formula & symmetry & functional & m$_{e}$* [m_0] \\
\hline
SnTeS & P21/c & ML-r2SCAN+rVV10, without spin-orbit coupling, over all directions & 0.60 \\
Ti$_{7}$InGaPb$_{2}$O$_{20}$ & Pmma & ML-r2SCAN & 1.19 \\
SbH4Sn(HPO4)F & Pnma & ML-r2SCAN+rVV10 & 1.11 \\
AgGaGeSe$_{4}$ & P-43m & ML-r2SCAN+rVV10 & 0.201 \\
Rb$_{3}$K$_{3}$Se$_{2}$S$_{4}$ & C2 & ML-r2SCAN+rVV10 & 0.56 \\
KPuO(TaO4) & C2/c & ML-r2SCAN & 6.9 \\
Ba$_{6}$Sr$_{2}$MoW$_{3}$O$_{20}$ & Pbcm & ML-r2SCAN & 2.29 \\
Ba$_{2}$In$_{2}$Se$_{5}$ & Pbca & ML-r2SCAN & 0.30 \\
Ir$_{4}$SiS$_{8}$ & F-43m & ML-r2SCAN & 0.60 \\
V9Mo2W3Se2S20 & P-1 & ML-r2SCAN & 6.8 \\
Ba3Ca3Bi2As2 & P63mc & ML-r2SCAN+rVV10 & 0.56 \\
CuBe2AlS4 & Pc & ML-r2SCAN+rVV10 & 0.62 \\
Ra$_{3}$Sr$_{2}$CaS$_{6}$ & P1 & ML-r2SCAN+rVV10 & 0.46 \\
YRh$_{3}$O$_{6}$ & P2$_{1}$2$_{1}$2$_{1}$ & ML-r2SCAN & 2.57 \\
C$_{6}$H$_{7}$ClO$_{4}$S & P2$_{1}$2$_{1}$2$_{1}$ & ML-r2SCAN & 7.5 \\
As2P2S7 & P21/c & ML-r2SCAN & 1.54 \\
KMn$_{2}$(PO$_{4}$)$_{3}$ & R-3c & ML-r2SCAN+U & 2.16 \\
AgBiSCl$_{2}$ & Cmcm & ML-r2SCAN & 0.42 \\
Ag2BiFrCl6 & R3 & ML-r2SCAN+rVV10 & 1.06 \\
BaFe$_{2}$(OsO$_{4}$)$_{2}$ & P1 & ML-r2SCAN+U & 4.5 \\
Zn$_{7}$H$_{12}$Br$_{2}$ & P-6 & ML-r2SCAN & 0.69 \\
Ba$_{2}$SrCaAs$_{2}$O & Immm & ML-r2SCAN+rVV10 & 0.28 \\
RbCu2NbTe4 & Ama2 & ML-r2SCAN+rVV10 & 1.47 \\
Cs$_{5}$CuTe$_{3}$As$_{3}$ & P2$_{1}$/c & ML-r2SCAN+rVV10 & 1.95 \\
Cs3Rb4Y2I13 & R3m & ML-r2SCAN+rVV10 & 2.35 \\
C7H12Li2O11Br & P-1 & ML-r2SCAN+rVV10 & 8.2 \\
CrZrO$_{4}$ & P2$_{1}$/m & ML-r2SCAN+U & 3.0 \\
CaSmCuO$_{3}$Cl & P4/nmm & ML-r2SCAN & 1.04 \\
CsRbTiBr$_{5}$Cl & I4mm & ML-r2SCAN+rVV10 & 2.9 \\
Cs$_{2}$MgCl$_{4}$ & I4/mmm & ML-r2SCAN+rVV10 & 0.44 \\
CoRh$_{2}$O$_{8}$·4H$_{2}$O & P-1 & ML-r2SCAN+U+rVV10 & 8.6 \\
SiSe$_{3}$ & Cc & ML-r2SCAN+rVV10 & 0.94 \\